Machine-learning estimates, not calculations

formula  method  remark  work of separation [J/m²]
Fd-3m ZrMo2(100)/P-43m Cu3VS4(100) interface  surrogate r2SCAN+rVV10  this method failed a lab check: work of separation  2.73
RuAl(110) on AlN(11−20)  surrogate r2SCAN+rVV10  this method failed its lab check  2.4
Pm-3m TiTc(100)/I4/mmm In(001) interface  surrogate r2SCAN+rVV10  -  3.16
P6/mmm MgB2(10-10)/Fm-3m HfO2(110) interface  surrogate r2SCAN+rVV10  this method failed a lab check: work of separation  2.3
Fm-3m TbAs(100)/Pm-3m TiTc(100) interface  surrogate r2SCAN+rVV10  -  2.97
C2/m Pt3Si(11-1)/P212121 BaGeO3(001) interface  surrogate r2SCAN+rVV10  this method failed a lab check: work of separation  1.29
R-3m SmSI(0001)/P2/c LuTaO4(010) interface  surrogate r2SCAN+rVV10  -  0.22
P63/mmc Zn(0001) on Pm-3m RbCaF3(100)  surrogate r2SCAN+rVV10  this method failed a lab check: work of separation  0.44
Ir(111) on V-terminated V2AlC(0001)  surrogate r2SCAN+rVV10  this method has passed no lab check, and failed one on pairs that react  6.29
P-3m1 BaMg2P2(10-11) on I4/mmm Bi2O2Se(112)  surrogate r2SCAN+rVV10  -  0.88
R-3m Pt2Te3(0001)/P63/mmc BN(0001) interface  surrogate r2SCAN+rVV10  this method failed a lab check: work of separation  0.28
P4/mmm FePd(101) on F-43m CuCl(110)  surrogate r2SCAN+rVV10  this method failed a lab check: work of separation  1.11
P6/mmm La10Si8O3(10-10)/Pnma Co2Si(100) interface  surrogate r2SCAN+rVV10  -  3.92
Fm-3m TiN(100)/P63/mmc TiSe(10-10) interface  surrogate r2SCAN+rVV10  -  0.7
Fm-3m Al(111) on R-3m Sr3V2O8(01-12)  surrogate r2SCAN+rVV10  this method failed a lab check: work of separation  0.77
Cr(110) on IrSi(011) (MnP structure)  surrogate r2SCAN+rVV10  this method has passed no lab check, and failed one on pairs that react  3.61